According to ML-r2SCAN meta-GGA, the (110) surface of orthorhombic BaBi2Ta2O9 (barium bismuth tantalate) (space group Cmc21, No. 36) has an E_vac − E_VBM of 6.17 eV.